According to ML-r2SCAN meta-GGA, BaLaMg₁₀ (space group Pmmm, no. 47) has a bulk elastic modulus of 33.5 GPa.
At the ML-r2SCAN+rVV10 level, 4H-CdBr₂(0001) [4H polytype] covered by cubic germanium telluride (100), coincidence cell 2 (remark: this method failed a lab check) shows a work of separation per unit area of 0.24 J m⁻².
At the ML-r2SCAN meta-GGA level, Ba₂Ag₂CoO₂Se₂ (space group I4/mmm, no. 139) (remark: without LO-TO splitting) shows a highest phonon wavenumber at q = 0 (without LO–TO splitting) of 408 1/cm.
According to ML-DFT (PBEsol), Zr₂Nb₂Ga₃AsO₁₆ (space group P1, no. 1) has a formation energy of -2.42 eV/atom.
According to ML-r2SCAN+rVV10, Pt(001) on HfGeO4(001) (scheelite structure) (remark: this method failed a lab check) has an interface separation energy of 1.11 J m⁻².
According to ML-r2SCAN meta-GGA, CuZnF₆ (space group P3̄1c, no. 163) has a bulk elastic modulus of 50.5 GPa.
At the ML-r2SCAN with HSE06 band edges level, substitutional Al on the Ti site (Al_Ti) in Ca₄TiN₄ (space group P1̄, no. 2) (optimal growth conditions for forming the defect) (remark: further charges may be stable) shows a formation energy with the Fermi level at midgap of 0.50 eV.
At the ML-r2SCAN meta-GGA level, Ga₄Ag₅ (space group I4/mmm, no. 139) shows a bulk elastic modulus of 88 GPa.
At the ML-r2SCAN meta-GGA level, the (111) face of V₃ZnCu (space group P4̄m2, no. 115) shows an E_vac − EF of 3.99 eV.
According to ML-r2SCAN+rVV10, cubic aluminum phosphide (110) covered by WC-type molybdenum phosphide (101̄0) (remark: this method failed a lab check) has a work of separation per unit area of 1.22 J m⁻².
According to ML-HSE06+SOC, the ZnₓCd₁₋ₓSe (x = 0.875)/In₀.₁₈₇₅Al₀.₁₂₅Ga₀.₆₈₇₅P interface, (001) orientation, at the in-plane lattice constant of AlAs (remark: this method failed a lab check) has a barrier height for holes going from Zn₀.₈₇₅Cd₀.₁₂₅Se to In₀.₁₈₇₅Al₀.₁₂₅Ga₀.₆₈₇₅P of -0.43 eV.
At the ML-r2SCAN meta-GGA level, a dilute Cr solute in cobalt (space group P4₁32, no. 213) shows a dissolution energy from the elemental solute of 0.35 eV.